formula; space group; functional; remark; highest Γ-point phonon frequency [cm⁻¹]
CaZr9TiP2O29; No. 12; ML-r²SCAN; without LO-TO splitting; 1130
Y4N2Te3; No. 62; ML-r²SCAN; without LO-TO splitting; 641